* β-(InxGa1−x)2O3 (x = 0.125)/β-(AlxGa1−x)2O3 (x = 0.625) grown on β-Al1.5Ga0.5O3(010): an ML model of a dielectric-dependent hybrid+SOC (remark: this method failed a lab check) conduction-band offset (β-Al1.25Ga0.75O3 minus β-In0.25Ga1.75O3) 1.72 eV
* BaZrO3/Ba0.5Pb0.5Zr0.5Sn0.5O3 grown on BaHf0.25Ti0.75O3(001): an ML model of a dielectric-dependent hybrid+SOC (remark: this method failed a lab check) conduction-band offset (Ba0.5Pb0.5Zr0.5Sn0.5O3 minus BaZrO3) -0.23 eV
* YInO3/BaTiO3 grown on KTa0.75Nb0.25O3(001): an ML model of a dielectric-dependent hybrid+SOC (remark: this method failed a lab check) conduction-band offset (BaTiO3 minus YInO3) -1.50 eV
* β-Al1.5In0.5O3/β-Ga2O3 on β-Al0.5Ga1.5O3(−201): an ML model of a dielectric-dependent hybrid+SOC (remark: this method failed a lab check) conduction-band offset (β-Ga2O3 minus β-Al1.5In0.5O3) -0.96 eV
* LaLuO3/Ba0.5Pb0.5Zr0.75Ge0.25O3 grown on LaAl0.5Y0.5O3(001): an ML model of a dielectric-dependent hybrid+SOC (remark: this method failed a lab check) conduction-band offset (Ba0.5Pb0.5Zr0.75Ge0.25O3 minus LaLuO3) -2.33 eV
* PbSnO3/LaLuO3 grown on NdScO3(001): an ML model of a dielectric-dependent hybrid+SOC (remark: this method failed a lab check) conduction-band offset (LaLuO3 minus PbSnO3) 3.47 eV
* β-Al0.25In0.25Ga1.5O3/β-(AlxGa1−x)2O3 (x = 0.625) grown on β-Ga2O3(−201): an ML model of a dielectric-dependent hybrid+SOC (remark: this method failed a lab check) conduction-band offset (β-Al1.25Ga0.75O3 minus β-Al0.25In0.25Ga1.5O3) 0.90 eV
* LaLuO3/KTaO3 on SrTiO3(001): an ML model of a dielectric-dependent hybrid+SOC (remark: this method failed a lab check) conduction-band offset (KTaO3 minus LaLuO3) -3.34 eV
* YLuO3/SrSnO3 grown on SrZrO3(001): an ML model of a dielectric-dependent hybrid+SOC (remark: this method failed a lab check) conduction-band offset (SrSnO3 minus YLuO3) -3.26 eV
* PbSnxTi1−xO3 (x = 0.25)/KxAg1−xTaO3 (x = 0.5) grown on SrZr0.25Hf0.75O3(001): an ML model of a dielectric-dependent hybrid+SOC (remark: this method failed a lab check) conduction-band offset (K0.5Ag0.5TaO3 minus PbSn0.25Ti0.75O3) 0.41 eV
* SrSnO3/KTaxNb1−xO3 (x = 0.75) grown on La0.5Bi0.5In0.5Y0.5O3(001): an ML model of a dielectric-dependent hybrid+SOC (remark: this method failed a lab check) conduction-band offset (KTa0.75Nb0.25O3 minus SrSnO3) -0.25 eV
* PbZrxTi1−xO3 (x = 0.25)/LaScO3 grown on Ba0.5Ca0.5HfO3(001): an ML model of a dielectric-dependent hybrid+SOC (remark: this method failed a lab check) conduction-band offset (LaScO3 minus PbZr0.25Ti0.75O3) 2.76 eV
* SrHfxTi1−xO3 (x = 0.5)/PbHfO3 grown on LaYO3(001): an ML model of a dielectric-dependent hybrid+SOC (remark: this method failed a lab check) conduction-band offset (PbHfO3 minus SrHf0.5Ti0.5O3) -0.21 eV
* NaNbO3/Sr0.5Pb0.5Sn0.75Ge0.25O3 on SrTiO3(001): an ML model of a dielectric-dependent hybrid+SOC (remark: this method failed a lab check) conduction-band offset (Sr0.5Pb0.5Sn0.75Ge0.25O3 minus NaNbO3) 0.31 eV
* β-(AlxIn1−x)2O3 (x = 0.75)/β-Ga2O3 grown on β-Al0.5Ga1.5O3(001): an ML model of a dielectric-dependent hybrid+SOC (remark: this method failed a lab check) conduction-band offset (β-Ga2O3 minus β-Al1.5In0.5O3) -0.77 eV
* LaxY1−xScO3 (x = 0.5)/Ba0.5Sr0.5Zr0.25Ti0.75O3 grown on K0.5Ag0.5NbO3(001): an ML model of a dielectric-dependent hybrid+SOC (remark: this method failed a lab check) conduction-band offset (Ba0.5Sr0.5Zr0.25Ti0.75O3 minus La0.5Y0.5ScO3) -2.75 eV
* β-Al1.25Gd0.25Sc0.5O3/β-(InxGa1−x)2O3 (x = 0.125) grown on β-Al0.5Ga1.5O3(−201): an ML model of a dielectric-dependent hybrid+SOC (remark: this method failed a lab check) conduction-band offset (β-In0.25Ga1.75O3 minus β-Al1.25Gd0.25Sc0.5O3) -1.73 eV
* BiGaO3/KTaxNb1−xO3 (x = 0.75) grown on Ba0.5Pb0.5Ti0.25Ge0.75O3(001): an ML model of a dielectric-dependent hybrid+SOC (remark: this method failed a lab check) conduction-band offset (KTa0.75Nb0.25O3 minus BiGaO3) -0.61 eV
* CaZrO3/SrxPb1−xTiO3 (x = 0.5) grown on SrTiO3(001): an ML model of a dielectric-dependent hybrid+SOC (remark: this method failed a lab check) conduction-band offset (Sr0.5Pb0.5TiO3 minus CaZrO3) -2.16 eV
* SrxPb1−xTiO3 (x = 0.5)/LaInxLu1−xO3 (x = 0.5) grown on KTa0.5Nb0.5O3(001): an ML model of a dielectric-dependent hybrid+SOC (remark: this method failed a lab check) conduction-band offset (LaIn0.5Lu0.5O3 minus Sr0.5Pb0.5TiO3) 2.82 eV
* PbTixGe1−xO3 (x = 0.25)/YScO3 grown on NdGaO3(001): an ML model of a dielectric-dependent hybrid+SOC (remark: this method failed a lab check) conduction-band offset (YScO3 minus PbTi0.25Ge0.75O3) 3.21 eV
* β-AlxIn1−xGaO3 (x = 0.75)/β-Al0.5In0.25Ga1.25O3 grown on β-Ga2O3(010): an ML model of a dielectric-dependent hybrid+SOC (remark: this method failed a lab check) conduction-band offset (β-Al0.5In0.25Ga1.25O3 minus β-Al0.75In0.25GaO3) -0.29 eV
* PbSnO3/KxAg1−xNbO3 (x = 0.5) grown on LaScO3(001): an ML model of a dielectric-dependent hybrid+SOC (remark: this method failed a lab check) conduction-band offset (K0.5Ag0.5NbO3 minus PbSnO3) -0.53 eV
* K0.5Na0.5NbO3/Sr0.5Pb0.5SnO3 on PbHfO3(001): an ML model of a dielectric-dependent hybrid+SOC (remark: this method failed a lab check) conduction-band offset (Sr0.5Pb0.5SnO3 minus K0.5Na0.5NbO3) 0.53 eV
* YLuO3/PbSnO3 grown on BaGeO3(001): an ML model of a dielectric-dependent hybrid+SOC (remark: this method failed a lab check) conduction-band offset (PbSnO3 minus YLuO3) -3.03 eV
* Sr0.5Pb0.5TiO3/AgTaO3 on LaAlO3(001): an ML model of a dielectric-dependent hybrid+SOC (remark: this method failed a lab check) conduction-band offset (AgTaO3 minus Sr0.5Pb0.5TiO3) 0.14 eV
* AgSbO3/K0.5Na0.5Ta0.25Nb0.75O3 on AgSbO3(001): an ML model of a dielectric-dependent hybrid+SOC (remark: this method failed a lab check) conduction-band offset (K0.5Na0.5Ta0.25Nb0.75O3 minus AgSbO3) 1.60 eV
* β-Al0.25In0.25Ga1.5O3/β-(InxGa1−x)2O3 (x = 0.125) grown on β-Al0.5Ga1.5O3(010): an ML model of a dielectric-dependent hybrid+SOC (remark: this method failed a lab check) conduction-band offset (β-In0.25Ga1.75O3 minus β-Al0.25In0.25Ga1.5O3) -0.23 eV
* CaSnO3/La0.5Y0.5Al0.75Lu0.25O3 on Ba0.5Sr0.5TiO3(001): an ML model of a dielectric-dependent hybrid+SOC (remark: this method failed a lab check) conduction-band offset (La0.5Y0.5Al0.75Lu0.25O3 minus CaSnO3) 2.79 eV
* YAlxLu1−xO3 (x = 0.25)/NaxAg1−xTaO3 (x = 0.5) grown on YInO3(001): an ML model of a dielectric-dependent hybrid+SOC (remark: this method failed a lab check) conduction-band offset (Na0.5Ag0.5TaO3 minus YAl0.25Lu0.75O3) -2.65 eV
* β-AlxIn1−xGaO3 (x = 0.75)/β-(AlxGa1−x)2O3 (x = 0.375) grown on β-Al0.5Ga1.5O3(010): an ML model of a dielectric-dependent hybrid+SOC (remark: this method failed a lab check) conduction-band offset (β-Al0.75Ga1.25O3 minus β-Al0.75In0.25GaO3) 0.30 eV
* Sr0.5Pb0.5Hf0.75Sn0.25O3/BaxPb1−xZrO3 (x = 0.5) grown on LaInO3(001): an ML model of a dielectric-dependent hybrid+SOC (remark: this method failed a lab check) conduction-band offset (Ba0.5Pb0.5ZrO3 minus Sr0.5Pb0.5Hf0.75Sn0.25O3) -0.17 eV